Surrogate-model predictions

- P42/mnm TiO2(101) on R-3c ScBO3(10-11): estimated r2SCAN+rVV10 work of interfacial separation 1.04 J/m²
- P63/mmc RhTe(10-10) on Pm-3m MgAg(111): estimated r2SCAN+rVV10 work of interfacial separation 1.6 J/m²
- Lu(0001) on top of Au(111): estimated r2SCAN+rVV10 work of interfacial separation 3.99 J/m²
- Ca(110) on top of WC(10-10): estimated r2SCAN+rVV10 work of interfacial separation 2.79 J/m²
- NiSb(10-10) on top of HfMo2(110): estimated r2SCAN+rVV10 work of interfacial separation 3.73 J/m²
- LaS(100) on top of TiSb2(110): estimated r2SCAN+rVV10 work of interfacial separation 1.47 J/m²
- HoRh(110) on top of VIr3(110): estimated r2SCAN+rVV10 work of interfacial separation 4.3 J/m²
- LuPd(110) on top of CuAlSe2(110): estimated r2SCAN+rVV10 (remark: this method failed a lab check: work of separation) work of interfacial separation 1.59 J/m²
- Zr3Te(110) on top of NaLuS2(10-14): estimated r2SCAN+rVV10 (remark: this method failed a lab check: work of separation) work of interfacial separation 1.42 J/m²
- PtSn(10-10) on top of BaSnO3(100): estimated r2SCAN+rVV10 (remark: this method failed a lab check: work of separation) work of interfacial separation 1.4 J/m²
- interface between RuAl(110) and LaInO3(100): estimated r2SCAN+rVV10 (remark: this method failed a lab check: a work of adhesion's change between two substrates) work of separation (WoS) 2.18 J/m²
- cubic C(100) on top of TiO2(112) [I4_1/amd]: estimated r2SCAN+rVV10 work of interfacial separation 2.85 J/m²
- LaGa2(0001) on top of TiSi(001): estimated r2SCAN+rVV10 work of interfacial separation 2.3 J/m²
- P63/mmc AuSn(10-11) on P4/mmm FePt(001): estimated r2SCAN+rVV10 work of interfacial separation 3.35 J/m²
- P42/mnm CoGa3(001) on P4/mmm CuAu(101): estimated r2SCAN+rVV10 work of interfacial separation 2.54 J/m²
- P6/mmm TiB2(10-11) on P-3m1 Ni2In3(01-11): estimated r2SCAN+rVV10 work of interfacial separation 2.3 J/m²
- Pm-3m ThRh3(110) on P-3m1 ZrTe2(0001): estimated r2SCAN+rVV10 work of interfacial separation 1.99 J/m²
- P63/mcm Zr5Si3(10-10) on Pnma NdGaO3(001): estimated r2SCAN+rVV10 (remark: this method failed a lab check: work of separation) work of interfacial separation 3.12 J/m²
- RbH(110) on top of BaBr2(100): estimated r2SCAN+rVV10 work of interfacial separation 0.28 J/m²
- Al(111) on top of TiAl(110): estimated r2SCAN+rVV10 work of interfacial separation 2.67 J/m²
- P6/mmm AlB2(0001) on Pm-3m TbZn(111): estimated r2SCAN+rVV10 work of interfacial separation 3.49 J/m²
- I4/m Zr5Te4(110) on Immm LiC(112): estimated r2SCAN+rVV10 (remark: this method failed a lab check: work of separation) work of interfacial separation 0.82 J/m²
- NdGa2(0001) on top of KAuO2(001): estimated r2SCAN+rVV10 (remark: this method failed a lab check: work of separation) work of interfacial separation 0.5 J/m²
- CrSi2(10-10) on top of HgCdTe2(001) [zincblende (100)]: estimated r2SCAN+rVV10 work of interfacial separation 1.38 J/m²